Calculated results with some random noise added

With approximate HSE06, we obtain for nitrogen substituting for oxygen next to sulfur replacing an oxygen atom in monoclinic HfO2 (remark: a level of N_O–S_O may be missing) a transition level above valence band (+1/-1) of 3.43 eV.

With approximate r2SCAN, we obtain for migration of interstitial carbon in Al2O3 (space group C2/m) (θ-phase, charge -2) a rate-limiting migration barrier (along [0 1 0]) of 0.97 eV.